B2 TbMg (111) on a tetragonal Ti₅Te₄ (110) substrate by ML-r2SCAN+rVV10 (remark: this method failed a lab check) -> work of separation 1.6 J/m²
hexagonal Ti₄CdC₃ (P6₃/mmc, hexagonal), C–Ti antisite pair, charge: 0 by ML-r2SCAN -> energy to exchange two nearby atoms 10.2 eV